Estimates for ideal, clean interfaces

Formula	Theory	Remark	Work of separation [J/m²]
P21/c MoO2(100) on Fd-3m MgAl2O4(111)	surrogate r2SCAN+rVV10	this method failed a lab check: work of separation	1.98
monoclinic ScNbO$_{4}$(010)/orthorhombic CaH$_{2}$(100) interface	surrogate r2SCAN+rVV10	-	1.32
hexagonal MoTe$_{2}$(0001)/hexagonal Sc$_{2}$O$_{2}$S(0001) interface	surrogate r2SCAN+rVV10	-	0.4
tetragonal NbAs(001)/cubic LaTe(100) interface	surrogate r2SCAN+rVV10	-	2.16
cubic ScSb(100)/orthorhombic Te$_{2}$SO$_{7}$(010) interface	surrogate r2SCAN+rVV10	this method failed a lab check: work of separation	0.35
Pm-3m HoHg(110) on Cmc21 Ge2ON2(010)	surrogate r2SCAN+rVV10	this method failed a lab check: work of separation	3.2
I41/amd Sn(110) on P42/nmc ZrO2(001)	surrogate r2SCAN+rVV10	this method failed a lab check: work of separation	0.46
tetragonal Nb$_{3}$Si$_{2}$(111)/rock-salt KF(100) interface	surrogate r2SCAN+rVV10	this method failed a lab check: work of separation	0.56
hexagonal ScB$_{2}$(0001)/scheelite-type CaZnF$_{4}$(101) interface	surrogate r2SCAN+rVV10	this method failed a lab check: work of separation	2.95
cubic CeO$_{2}$(110)/rhombohedral NaTmS$_{2}$(10$\bar{1}$4) interface	surrogate r2SCAN+rVV10	-	1.26
B20 PdGa(100)/tetragonal Hf$_{5}$Te$_{4}$(100) interface	surrogate r2SCAN+rVV10	-	0.98
Fm-3m Cu(111) on P6222 CrSi2(10-10)	surrogate r2SCAN+rVV10	this method failed a lab check: work of separation	2.97
γ′-Cu$_{3}$Al(001)/orthorhombic LaAsTe(001) interface	surrogate r2SCAN+rVV10	this method failed a lab check: work of separation	1.39
orthorhombic Li$_{2}$PdO$_{2}$(011)/TiO$_{2}$(110) (P4$_{2}$/mnm) interface	surrogate r2SCAN+rVV10	-	0.57
β-MoTe$_{2}$(001)/hexagonal Nb$_{3}$S$_{4}$(10$\bar{1}$0) interface	surrogate r2SCAN+rVV10	-	1.08
P-3m1 PdTe2(0001) on R-3 CaSnO3(0001)	surrogate r2SCAN+rVV10	this method failed a lab check: work of separation	0.42